Within ML-r2SCAN+rVV10, dilute-limit Sc incorporation in carbon (P6_3/mmc) is found to have an enthalpy of dissolution of the solute from its elemental form of 5.05 eV. Within ML-r²SCAN, CdSe (P42/mnm) is found to have a hole effective mass mh* of 0.84 m₀. A neutral V_Te center in La2IrTe (R3m) (in the tellurium-rich limit) was studied in ML-r²SCAN, where its E_f equals 3.61 eV. Sr3In3Ag (C2/m) was studied in ML-r²SCAN, where its E_form equals -0.50 eV atom⁻¹.